{"formula": "hexagonal WC(10-10) contact to hexagonal MgTe(11-20)", "xc": "ML-r2SCAN+rVV10 with HSE06 band edges", "remark": "this method failed a lab check", "hole barrier [eV]": 1.49}